ML estimates for possibly hypothetical materials.

When Ir11Cu3Ce2La (space group P4/nbm) is calculated with ML-r²SCAN, the interband ε2 (0.75 eV) is 76.
We ran ML-r²SCAN on CaNd7Zn14In7Ir (space group I-4m2) and found that its interband ε2 (0.75 eV) is 50.5.
We ran ML-r2SCAN+rVV10 on erbium monoantimonide (space group P4/mmm) and found that its interband ε2 (0.75 eV) is 27.7.
We ran ML-r²SCAN on Zn2CaSi3 (space group P6/mmm) and found that its interband ε2 (0.75 eV) is 28.9.
We ran ML-r²SCAN on V5MoZr2 (space group I4/mmm) and found that its interband ε2 (0.75 eV) is 53.
When AlSnMg (space group Pnma) is calculated with ML-r²SCAN, the interband ε2 (0.75 eV) is 63.
We ran ML-r²SCAN on RhScSb (space group Amm2) and found that its interband ε2 (0.75 eV) is 18.5.
We ran ML-r²SCAN on Rh2Fe2Sc (space group I4/mmm) and found that its interband ε2 (0.75 eV) is 38.1.
We ran ML-r²SCAN on AgZr3Se (space group Cmcm) and found that its interband ε2 (0.75 eV) is 37.5.
We ran ML-r²SCAN on Mo6Ho5Ta (space group Immm) and found that its interband ε2 (0.75 eV) is 53.
When HfB4Sb (space group F-43m) is calculated with ML-r²SCAN, the interband ε2 (0.75 eV) is 31.6.
We ran ML-r²SCAN on Ti3In (space group P21/m) and found that its interband ε2 (0.75 eV) is 43.2.
We ran ML-r²SCAN on AlNiBa (space group Pa-3) and found that its interband ε2 (0.75 eV) is 25.1.
When TiMn4S8 (space group R-3m) is calculated with ML-r2SCAN+rVV10, the interband ε2 (0.75 eV) is 17.3.
We ran ML-r²SCAN on Rh2MnTa2Zr2 (space group Pm-3m) and found that its interband ε2 (0.75 eV) is 56.
We ran ML-r²SCAN on Al2Mg4La3 (space group Cm) and found that its interband ε2 (0.75 eV) is 53.